Rough figures, taken from calculations and perturbed at random

{"compound": "Si", "system": "Te–Au defect pair (TeSi–AuSi)", "method": "approximate HSE", "(1+/0) level relative to the valence band maximum [eV]": -0.24}
{"compound": "monoclinic HfO₂", "space_group": "P2₁/c, No. 14", "system": "Nb–C defect pair (NbHf–CO)", "method": "approximate HSE", "(3+/2+) level relative to the valence band maximum [eV]": 2.43}
{"compound": "monoclinic ZrO2", "space_group": "P21/c", "system": "Hf on Zr's site next to Ti on Zr's site", "method": "approximate HSE", "(0/1−) level relative to the valence band maximum [eV]": 3.45}
{"compound": "beta-Ga₂O₃", "system": "H–vacancy defect pair (Hᵢ–V_O)", "method": "approximate HSE", "remark": "the atom fills the vacancy; at or just beyond a band edge in HSE06", "(1+/1−) level relative to the valence band maximum [eV]": 4.43}
{"compound": "GaN", "system": "N–Sc defect pair (Nᵢ–Sc_Ga)", "method": "approximate HSE", "(2+/1+) level relative to the valence band maximum [eV]": 0.24}